Surrogate-model predictions

When orthorhombic YCuS2(100) covered by tetragonal InGaSb2(001) [zincblende (100)] is calculated with ML-r2SCAN+rVV10, the work of separation is 0.47 J/m².
We ran ML-r2SCAN+rVV10 on I41/amd YPO4(110) on R-3m Bi2Te3(0001) and found that its work of separation is 0.21 J/m².